Ge impurity in Cu at T = 550 K; ML-r²SCAN; free energy change per solute atom on segregation from the bulk to grain boundaries: -0.39 eV
Br impurity in Al at T = 450 K; ML-r²SCAN; free energy change per solute atom on segregation from the bulk to grain boundaries: -1.65 eV
Pd in Al at 400 K; ML-r²SCAN; free energy change per solute atom on segregation from the bulk to grain boundaries: -0.40 eV
Sc in hcp Co at 550 K; ML-r²SCAN; free energy change per solute atom on segregation from the bulk to grain boundaries: -0.72 eV
Zn impurity in Ag at T = 700 K; ML-r²SCAN; free energy change per solute atom on segregation from the bulk to grain boundaries: -0.14 eV
Ir in Ni at 700 K; ML-r²SCAN; free energy change per solute atom on segregation from the bulk to grain boundaries: -0.21 eV
In in Ti at 750 K; ML-r²SCAN; free energy change per solute atom on segregation from the bulk to grain boundaries: -0.23 eV
I impurity in Cu at T = 400 K; ML-r²SCAN; free energy change per solute atom on segregation from the bulk to grain boundaries: -1.32 eV
Ti in Au at 650 K; ML-r²SCAN; free energy change per solute atom on segregation from the bulk to grain boundaries: -0.13 eV
Li impurity in Mo at T = 450 K; ML-r²SCAN; free energy change per solute atom on segregation from the bulk to grain boundaries: -0.59 eV
Pt impurity in Rh at T = 800 K; ML-r²SCAN; free energy change per solute atom on segregation from the bulk to grain boundaries: -0.22 eV
Na impurity in Rh at T = 650 K; ML-r²SCAN; free energy change per solute atom on segregation from the bulk to grain boundaries: -0.74 eV
N solute in hcp Co at 500 K; ML-r²SCAN; free energy change per solute atom on segregation from the bulk to grain boundaries: -0.55 eV
F impurity in Al at T = 650 K; ML-r²SCAN; free energy change per solute atom on segregation from the bulk to grain boundaries: -0.74 eV
Zn impurity in Rh at T = 800 K; ML-r²SCAN; free energy change per solute atom on segregation from the bulk to grain boundaries: -0.24 eV
Sn impurity in Cu at T = 450 K; ML-r²SCAN; free energy change per solute atom on segregation from the bulk to grain boundaries: -0.63 eV